# Values estimated by a neural network for known or invented materials

With ML-r2SCAN+rVV10, we obtain for amorphous Al74Zn26 oxynitride with 32% N (remark: a learned potential made the glass) a dens. of 3.6 g/cc.

Calculations on CdTe/Cd0.6875Mg0.3125S0.25Te0.75 on CdSe0.625Te0.375(110) with ML-HSE06+SOC (remark: this method failed a lab check) yield a valence-band edge of CdTe above that of Cd0.6875Mg0.3125S0.25Te0.75 of 0.5 eV.

With ML-r²SCAN, we obtain for amorphous HfO2 with a Mn3Ta metal gate (remark: a learned potential made the glass; this method failed a lab check) an EWF of 3.9 eV.

With ML-r²SCAN, we obtain for AuFe2Zr3 (#156) an incompressibility of 118 GPa.

With ML-DD-RSH-CAM, we obtain for a substitutional niobium impurity at the molybdenum site (Nb_Mo) in Al2MoO6 (#136) (remark: further charges may be stable) a (0/−1) level relative to the valence band maximum of 1.1 eV.

Calculations on AsSeS (C2) with ML-r2SCAN+rVV10 yield a mean κ_lat at 300 K with no phonon–isotope scattering (r2SCAN phonon BTE) of 1.1 W m-1 K-1.

Calculations on SrSi2 (Pnma) with ML-r²SCAN yield an average linear thermal expansion coefficient at 300 K of 15 ppm/K.

With ML-r²SCAN, we obtain for NiSn6W (#227) an incompressibility of 78 GPa.

Calculations on N5ScSi3 (#194) with ML-r²SCAN yield a high-frequency dielectric constant ε_∞ (r2SCAN) of 4.8.

Calculations on MgZn2CrN4 (Pmn21) with ML-r²SCAN yield a high-frequency dielectric constant ε_∞ (r2SCAN) of 7.5.

With an ML model of a dielectric-dependent hybrid+SOC, we obtain for the β-Ga1.5Al0.5O3/β-Ga0.75Al1.25O3 heterojunction, pseudomorphic on β-Ga2O3(001) (remark: this method failed a lab check) a conduction-band edge of β-Al1.25Ga0.75O3 above that of β-Al0.5Ga1.5O3 of 0.7 eV.

With ML-r²SCAN, we obtain for the (10-11) surface of Ti2TaWC4 (P63/mmc) a surface energy per unit area of 2.8 J m-2.

With ML-r²SCAN, we obtain for Al2Ge17Mg2Zr18 (#72) an intrinsic resistivity at 300 K of 101 μΩ-cm.

Calculations on non-crystalline (ZnO)0.783(SnO2)0.159(Ga2O3)0.058 with ML-r2SCAN+rVV10 (remark: a learned potential made the glass) yield a dens. of 5.8 g/cc.

With an ML model of a learned potential, we obtain for non-crystalline Ge56Si8Te9Se27 (at.%) a dens. of 4.6 g/cc.

With ML-r2SCAN+rVV10, we obtain for amorphous Te43Nb28Pb18B11 oxide (remark: a learned potential made the glass) an E_form of -1.8 eV atom⁻¹.

With an ML model of the study of adsorption in HSE06 (starting from r2SCAN's structures), we obtain for lithium aluminum telluride(001) surface (#2) a H adsorption energy (HSE06) of 1.6 eV.

Calculations on tetragonal AlInP2(100) [zincblende (110)] with a cubic Laves phase ScNi2(100) overlayer with ML-r2SCAN+rVV10 (remark: this method failed a lab check) yield an interface separation energy of 2.7 J m-2.

Calculations on Ca2ScGaTe5 (P21/c) with ML-HSE06 yield an electronic dielectric constant of 8.

Calculations on HfW2 on SiGe(110) with ML-r2SCAN with HSE06 band edges (remark: this method failed a lab check) yield an n-type Schottky barrier height of 0.5 eV.

Calculations on a TiCo3/Ga2AsSb(110) stack with ML-r²SCAN yield a specific interfacial energy of 1.1 J m-2.

With ML-r²SCAN, we obtain for TiZn2Zr3(311) surface (#227) a surface energy per unit area of 1.8 J m-2.

With ML-HSE06, we obtain for a hydrogen interstitial defect (H_i) in BaGa2Se4 (#97) (remark: further charges may be stable) a (0/−1) level relative to the valence band maximum of 1.9 eV.

With ML-r2SCAN+rVV10 with HSE06 band edges, we obtain for Pm-3m ScF3(110) on P63/mmc Mg3BN3(10-10) a valence-band edge of ScF3 above that of Mg3BN3 of -5.5 eV.